Estimated by a model fitted to DFT

1. Fd-3m LuRh2(110) on Fd-3m LiGa(100): ML-predicted r2SCAN+rVV10 interface separation energy 3.1 J/m2